Estimates, from a fitted model

Columns: ML-estimated volume modulus [GPa]; ML-estimated thermal conductivity λ [W/(cm K)]; ML-estimated rigidity [gigapascals]; ML-estimated modulus of elasticity [GPa]
SnSiO = 48.2 0.204 29.1 71
Na2OsO3 = 89 0.0426 42.5 110
Ta10W9 = 248 0.77 92 242
SrReH9 (space group P63/mmc) = 26.4 0.0233 18.4 45.1
Te6I2O11 = 36.8 0.0172 19.0 48.2
Sr2MgPb2O7 (space group C2/c) = 123 0.0180 56 141
Os5I12 = 20.0 0.0175 11.8 31.0
Ce2Zr2O7 = 167 0.0253 82 217